Estimates, from a fitted model

For each compound: ML-estimated a-axis length [Å]; ML-estimated θ_D [K]; ML-estimated enthalpy of formation [eV/at.]
Sc1.5Co1.5PO6 (R3, No. 146) is 8.12 550 -2.8
SbVZnO6 (P42nm, No. 102) is 4.851 530 -1.9
CaZn0.5Ru1.571Fe0.369As1.5 (I4/mmm, No. 139) is 4.431 284 -0.62
LaNi2Si0.5Sr0.5 (R-3m, No. 166) is 4.683 225 -0.45
BPCu (P63mc) is 3.615 536 -0.13
barium europium titanium oxide Ba0.88Eu0.12TiO3 (Pm-3m, No. 221) is 4.015 472 -3.5
cadmium vanadium copper oxide CdV4Cu3O12 (Im-3, No. 204) is 7.58 590 -1.9
RbAsSe3 (P3121, No. 152) is 8.63 145 -0.56
sodium manganese gallium fluoride NaMnGaF6 (P321, No. 150) is 7.34 386 -3.0
Fe2CuSe3Br (I-4, No. 82) is 7.21 192 -0.43
strontium cerium niobium sulfide Sr2CeNbS6 (I4/m, No. 87) is 8.08 272 -2.0
Sm2Ge9Ru5 (I4/mmm, No. 139) is 8.48 338 -0.50
Rb3P (rubidium phosphide) (P63/mmc, No. 194) is 6.093 143 -0.34
AlGe3Sr (I4mm, No. 107) is 4.526 282 -0.40
Bi6SO12 (R-3, No. 148) is 10.40 215 -1.3
strontium lanthanum manganese oxide Sr0.1La0.9MnO3 (R-3c, No. 167) is 5.575 448 -3.0
AlCa3PO3 (P63/mmc, No. 194) is 4.393 543 -2.8
YRh3B0.62C0.38 (Pm-3m, No. 221) is 4.162 362 -0.70
KFe1.91Co0.09As2 (I4/mmm) is 3.860 230 -0.37
NiFe4SiB2 (I4/mcm, No. 140) is 5.725 532 -0.30
Al2Sr3Ge3O12 (Ia-3d, No. 230) is 11.73 584 -2.9
Bi1.58Sb0.42Pt (Pa-3, No. 205) is 6.66 208 -0.35
HgBSn2N4 (I-4, No. 82) is 5.602 359 -0.02
barium gold fluoride BaAu2F12 (P-4m2, No. 115) is 6.62 154 -1.6
RhHg(OCN)4 (I-4) is 11.10 192 -0.27
YbSb2ClO4 (P4/mmm) is 4.014 298 -2.2
NiCAg2 (P63/mmc, No. 194) is 3.519 262 0.38
Sr1.99Ca0.01NiWO6 (I4/m, No. 87) is 5.501 413 -2.6
Y0.38Yb0.62PO4 (I41/amd, No. 141) is 7.19 512 -3.3
HgTe0.76S0.24 (F-43m, No. 216) is 6.70 138 -0.17
YNaTeS (I-42d, No. 122) is 4.272 251 -1.8
sodium manganese iron oxide Na2Mn3FeO8 (Fd-3m, No. 227) is 9.12 470 -2.0